These calculated values have been blurred a little, so none is exact

When Ar on interstitial sites, q = 0 in cubic BN is calculated with approximate r2SCAN, the migration barrier (in all three dimensions) is 0.96 eV.

When interstitial B in charge state +3 in HfZrO4 (ordered ferroelectric) is calculated with approximate r2SCAN, the migration energy (along [1 0 0]) is 0.6 eV.

When the +3 state of interstitial Cr atoms in GeO2 (rutile, unpaired electrons: 3) is calculated with approximate HSE06, the migration energy (along [1 0 0]) is 1.77 eV.

When interstitially diffusing F in Ru (P63/mmc) (hcp) is calculated with approximate r2SCAN, the rate-limiting migration barrier (along [0 0 1]) is 0.12 eV.

When migration of interstitial W in ZnSe (F-43m) (zinc-blende, charge +1, unpaired electrons: 1) is calculated with approximate r2SCAN (remark: The search reached its limit of time before it had tried every likely hop, so a lower path is likelier than usual; If the spin changes on the way, to 3 unpaired electrons, the barrier in r2SCAN could be as low as 0.72 eV), the energy barrier for diffusion (excluding formation) (in all three dimensions) is 1.37 eV.

When interstitial Ge atoms carrying total charge +2 in GaAs (F-43m) (zinc-blende) is calculated with approximate r2SCAN, the migration energy (in all three dimensions) is 1.55 eV.

We ran approximate r2SCAN on diffusing Pt interstitials with charge 0 in Si (Fd-3m) (diamond-cubic) and found that its migration barrier (in all three dimensions) is 0.13 eV.

We ran approximate HSE06 on the interstitial La atom in charge state +3 in ZnTe (F-43m) (zinc-blende) (remark: The r2SCAN search in the smaller supercell gave a path whose top lies 0.3 eV above this path's highest saddle in that same cell) and found that its long-range migration barrier (in all three dimensions) is 0.64 eV.

We ran approximate HSE06 on substitutional Si on the Zn sublattice diffusing with a Zn vacancy in charge state 0 in zinc-blende ZnS and found that its kinetic barrier to long-range diffusion (in all three dimensions) is 2.53 eV.

When Ge_Zr with a neighbouring V_Zr with charge -4 in ZrO2 (P21/c) (monoclinic) is calculated with approximate r2SCAN, the migration enthalpy (along [0 0 1]) is 2.33 eV.

We ran approximate r2SCAN on H on interstitial sites in fcc Ir and found that its migration enthalpy (in all three dimensions) is 0.25 eV.

We ran approximate r2SCAN on interstitially diffusing Co carrying total charge +3 in Y3Al5O12 (Ia-3d) (garnet, unpaired electrons: 4) and found that its long-range migration barrier (in all three dimensions) is 0.69 eV.

When Cu migration by the interstitial mechanism in TiO2 (I41/amd) (anatase, charge +1) is calculated with approximate r2SCAN, the migration enthalpy (in all three dimensions) is 0.54 eV.

When interstitial W atoms, q = +2 in YOF (R-3m) (rhombohedral) is calculated with approximate r2SCAN (remark: In r2SCAN the search met a form with two or more host atoms on other elements' sites, 3.1 eV under the path's top), the kinetic barrier to long-range diffusion (within the (0 0 1) plane) is 4.37 eV.

We ran approximate r2SCAN on Pt atom at an interstitial site with charge 0 in SiC (F-43m) (3C) and found that its diffusion barrier (in all three dimensions) is 2.36 eV.

When K_i, q = +1 in bixbyite Sc2O3 is calculated with approximate r2SCAN, the migration energy (in all three dimensions) is 1.69 eV.

We ran approximate r2SCAN on interstitial As in the +3 charge state in hafnon, HfSiO4 and found that its rate-limiting migration barrier (in all three dimensions) is 1.59 eV.

When B migration by the interstitial mechanism in GaN (P63mc) (wurtzite, charge +1) is calculated with approximate r2SCAN, the activation energy for migration (within the (0 0 1) plane) is 1.77 eV.

When Ti on the Zn site paired with a Zn vacancy with charge 0 in wurtzite ZnO is calculated with approximate HSE06, the activation energy for migration (within the (0 0 1) plane) is 1.52 eV.

We ran approximate r2SCAN on Be atom at an interstitial site with charge +2 in Si3N4 (P63/m) (β-phase) and found that its diffusion barrier (along [0 0 1]) is 0.63 eV.

We ran approximate r2SCAN on migration of interstitial B in TiC (Fm-3m) (rock-salt) and found that its migration enthalpy (in all three dimensions) is 0.83 eV.

When interstitially diffusing La carrying total charge +3 in orthorhombic YF3 is calculated with approximate r2SCAN (remark: In r2SCAN a form with the displaced host atom further from the guest, or the host further rearranged, lies up to 0.4 eV below the lowest compact form), the migration barrier (within the (1 0 0) plane) is 2.05 eV.

When Ti_Nb with a neighbouring V_Nb in Nb (bcc) is calculated with approximate r2SCAN, the migration barrier (in all three dimensions) is 0.36 eV.

When Ti-site In with an adjacent Ti vacancy in Ti (hcp) is calculated with approximate r2SCAN, the migration barrier (within the (0 0 1) plane) is 0.91 eV.

We ran approximate HSE06 on Al migration by the interstitial mechanism in MgO (Fm-3m) (rock-salt, charge +3) and found that its migration barrier (in all three dimensions) is 1.21 eV.

We ran approximate r2SCAN on As migration by the interstitial mechanism in HfO2 (Pca21) (polar orthorhombic, charge -1) and found that its migration barrier (along [1 0 0]) is 0.21 eV.

When the As_P-V_P pair, q = -1 in InP (F-43m) (zinc-blende) is calculated with approximate r2SCAN, the migration enthalpy (in all three dimensions) is 2.39 eV.

When Au on Co moving with a neighbouring V_Co in CoSi2 (Fm-3m) (fluorite-type) is calculated with approximate r2SCAN, the activation energy for migration (in all three dimensions) is 2.35 eV.

When mobile interstitial As, q = -1 in SiO2 (α-quartz) is calculated with approximate r2SCAN, the migration barrier (along [0 0 1]) is 0.61 eV.

We ran approximate HSE06 on O_Ge + V_Ge complex, q = 0 in Ge (diamond-cubic) (remark: At the lowest form or the saddle a carrier is only weakly bound, and spreads over much of the supercell) and found that its long-range migration barrier (in all three dimensions) is 1.12 eV.

When the Cl interstitial in the +1 charge state in WS2 (bulk 2H) is calculated with approximate r2SCAN, the rate-limiting migration barrier (within the (0 0 1) plane) is 0.37 eV.

We ran approximate r2SCAN on migration of interstitial Ti in WSe2 (P63/mmc) (bulk 2H, charge +1, unpaired electrons: 3) and found that its migration energy (within the (0 0 1) plane) is 0.14 eV.